Estimates, from a fitted model

ML-estimated lattice constant c [ångströms]
TbB4Ir4 (space group P42/n) is 4.888
MgGa2PtO6 (space group R-3) is 12.88
hexagonal FeInLa3Se7 (space group P6_3) is 6.08
trigonal Cs1.7Rb0.3PdC2 (space group P-3m1) is 5.50
trigonal V1.13Se0.78Te1.22 (space group P-3m1) is 8.56
rhombohedral AgS3Sb (space group R-3) is 15.41
LaCrSO6 (space group P-31c) is 10.22
tetragonal Au4I2K (space group I4/mcm) is 11.40
tetragonal Ti1.053Al0.5814In1.3566Si0.009 (space group I4_1/amd) is 9.25
hexagonal Bi2CuTb6 (space group P-62m) is 4.159
tetragonal Lu0.85Nd0.15Bi2BrO4 (space group P4/mmm) is 9.34
hexagonal GeTi (space group P6_3/mmc) is 7.14
hexagonal Co0.2Fe0.8Sn (space group P6/mmm) is 5.85